Rough figures, taken from calculations and perturbed at random.

The approximate r2SCAN with HSE06 band edges number for the hole barrier of the interface between WNi4 and AlN(000-1) (remark: this method failed its lab check) is about 2.87 eV.
The table lists the approximate r²SCAN migration barrier (in all three dimensions) for migration of the F_O–v_O pair in SiO2 (P3221, α-quartz, +1 charge state) (remark: r2SCAN's barrier changed by +0.31 eV from the smaller supercell to the larger, so it may not be converged in the cell's size; The r2SCAN search in 72 sites also met a path whose top is at only about 4.1 eV; At the highest saddle the closed shell isn't the lowest electronic state) as about 4.19 eV.
Density functional theory with approximate r2SCAN (VASP, relaxed) puts the segregation energy from the bulk for the Sb-for-Si substitution on the amorphous side of the Ti0.33(Si,Ge)0.67/Si0.5Ge0.5 junction (sample 4, site 7, local environment: 4 Ti, 2 Ge, 2 Si) at about -0.69 eV.
With the approximate HSE functional, the binding energy (positive if they attract) (between neutral defects) for a complex of a substitutional lanthanum impurity at the hafnium site and a substitutional lanthanum impurity at the zirconium site in ordered Hf0.5Zr0.5O2 (Pc, an ordered alloy) works out to about 1.0 eV.
Result for Sn in Au at 500 K, approximate r²SCAN level, segregation energy at the deepest site: about -0.57 eV.
Approximate HSE predicts the binding energy (positive if they attract) (between neutral defects) for a complex of a missing oxygen atom and a hydrogen interstitial in rutile TiO2 (remark: sensitive to the host's soft mode; the atom fills the vacancy) to be about 0.47 eV.
